Surrogate-model predictions for possibly hypothetical materials (not first-principles results)

Crystal & Symmetry & System & Theory & Heat of solution from its element [eV] \\
\hline
Ti & P6$_3$/mmc & Cu at infinite dilution & ML-DFT-r2SCAN & 0.4 \\